Estimated by a model fitted to DFT

surrogate HSE06 run on bixbyite O3Y2, nearest-neighbor K_i–H_i pair (remark: shallow levels aren't counted) finished: ε(2+/0) − Ev = 3.17 eV
estimated HSE06 run on low quartz (O2Si), nearest-neighbor Sb_Si–Mg_Si pair (remark: shallow levels aren't counted) finished: ε(2+/+) − Ev = 0.21 eV
surrogate HSE06 run on 3C-SiC (F-43m), Ag on C's site next to B on Si's site (remark: shallow levels aren't counted) finished: ε(-/2-) − Ev = 1.96 eV
ML-HSE06 run on N2OSi2 (Cmc21), nearest-neighbor Y_Si–Sn_Si pair (remark: shallow levels aren't counted) finished: ε(0/-) − Ev = 1.53 eV
estimated HSE06 run on HfO4Zr (Pc), nearest-neighbor Ga_Hf–Fe_Zr pair, ordered alloy phase (remark: shallow levels aren't counted) finished: ε(2-/3-) − Ev = 3.37 eV
estimated HSE06 run on theta-Al2O3, nearest-neighbor Mn_Al–Cd_Al pair (remark: shallow levels aren't counted) finished: ε(-/2-) − Ev = 3.91 eV
ML-estimated HSE06 run on bixbyite In2O3 (Ia-3), Be on In's site next to Hf on In's site (remark: shallow levels aren't counted) finished: ε(+/0) − Ev = 0.82 eV
surrogate HSE06 run on diamond cubic Si (Fd-3m), interstitial Cl next to interstitial Cr (remark: shallow levels aren't counted) finished: ε(+/0) − Ev = 0.99 eV
ML-HSE06 run on zircon-type HfO4Si, nearest-neighbor Va_Si–Mg_Hf pair (remark: shallow levels aren't counted) finished: ε(2-/3-) − Ev = 2.95 eV
ML-predicted HSE06 run on Ge, nearest-neighbor K_i–As_Ge pair (remark: shallow levels aren't counted) finished: ε(2+/0) − Ev = 0.56 eV
surrogate HSE06 run on anatase (O2Ti), nearest-neighbor F_i–Cu_i pair (remark: shallow levels aren't counted) finished: ε(+/0) − Ev = 2.16 eV
estimated HSE06 run on rhombohedral perovskite AlLaO3, nearest-neighbor Si_Al–P_La pair (remark: shallow levels aren't counted) finished: ε(+/-) − Ev = 4.02 eV